Surrogate-model predictions

## film of Co2MnGa(110) (Fm-3m) on PtSn2(111) (Fm-3m)
ML-estimated r2SCAN+rVV10 results
ideal work of separation (W_sep): 2.07 J/m2

## Pnnm PtGe2(010) on Pnma Ru2Si(100)
ML-estimated r2SCAN+rVV10 results
ideal work of separation (W_sep): 3.62 J/m2

## film of ZrTe(11-20) (P-6m2) on TlErS2(0001) (R-3m)
ML-estimated r2SCAN+rVV10 results
remark: this method failed a lab check: work of separation
ideal work of separation (W_sep): 0.75 J/m2

## P4/mmm CuAu(101) on P63mc Ru7B3(0001)
ML-estimated r2SCAN+rVV10 results
ideal work of separation (W_sep): 3.48 J/m2

## film of V3B4(001) (Immm) on ZnIn2Se4(100) (I-4)
ML-estimated r2SCAN+rVV10 results
remark: this method failed a lab check: work of separation
ideal work of separation (W_sep): 2.08 J/m2

## film of WC(10-10) (P-6m2) on DyNiSb(100) (F-43m)
ML-estimated r2SCAN+rVV10 results
remark: this method failed a lab check: work of separation
ideal work of separation (W_sep): 3.14 J/m2

## film of TbZn(110) (Pm-3m) on TiAlN2(001) (P4/mmm) [rock salt (100)]
ML-estimated r2SCAN+rVV10 results
ideal work of separation (W_sep): 2.27 J/m2

## film of HfRu(110) (Pm-3m) on ScPtSb(110) (F-43m)
ML-estimated r2SCAN+rVV10 results
remark: this method failed a lab check: work of separation
ideal work of separation (W_sep): 3.54 J/m2

## P63/mmc MnAs(10-11) on I4/mmm MoSi2(101)
ML-estimated r2SCAN+rVV10 results
ideal work of separation (W_sep): 2.18 J/m2

## film of ScAl3(110) (Pm-3m) on BaTiO3(100) (P4mm)
ML-estimated r2SCAN+rVV10 results
remark: this method failed a lab check: work of separation
ideal work of separation (W_sep): 2.27 J/m2

## film of Cr2AlC(10-10) (P63/mmc) on Cu2ZnGeSe4(101) (I-42m)
ML-estimated r2SCAN+rVV10 results
remark: this method failed a lab check: work of separation
ideal work of separation (W_sep): 1.54 J/m2

## film of TiB2(0001) (P6/mmm) on NbN(10-10) (P-6m2)
ML-estimated r2SCAN+rVV10 results
ideal work of separation (W_sep): 5.25 J/m2